Machine-learning estimates, not calculations

crystal; method; remark; W_sep [J m⁻²]
Pa-3 PdAs2(111) on I-42d CuPN2(100); ML-estimated r2SCAN+rVV10; this method failed a lab check: work of separation; 2.09
Pd(001) bonded to anatase-structured TiO2(001); ML-estimated r2SCAN+rVV10; this method failed a lab check: a work of adhesion's change between two substrates; 1.39
I41md TaP(103) on R-3m RbNdS2(10-11); ML-estimated r2SCAN+rVV10; this method failed a lab check: work of separation; 0.42
Fm-3m MgO(100) on R-3m RbHoO2(10-14); ML-estimated r2SCAN+rVV10; -; 0.57
In(110) (I4/mmm) on CsCuO(100) (Cmcm); ML-estimated r2SCAN+rVV10; this method failed a lab check: work of separation; 0.65
I-42d ZnSnSb2(110) on Fm-3m KCl(100); ML-estimated r2SCAN+rVV10; -; 0.23
ZrRu(110) (Pm-3m) on Cu(110) (Fm-3m); ML-estimated r2SCAN+rVV10; -; 3.47
ZrS(001) (P4/nmm) on TiNiSn(100) (F-43m); ML-estimated r2SCAN+rVV10; this method failed a lab check: work of separation; 1.58
Rb2PbCl6(110) (Fm-3m) on SnSe(111) (Cmcm); ML-estimated r2SCAN+rVV10; -; 0.37
RuAl(110) bonded to TaN-terminated Ta2N(−12−11); ML-estimated r2SCAN+rVV10; this method has passed no lab check, and failed one on pairs that react; 4.39
Ag(111) on Al-ended Ta2AlC(0001) (211 MAX structure); ML-estimated r2SCAN+rVV10; this method has passed no lab check, and failed one on pairs that react; 2.61
Mo2C(101) (Pbcn) on Zr2Se(010) (Pnnm); ML-estimated r2SCAN+rVV10; -; 3.88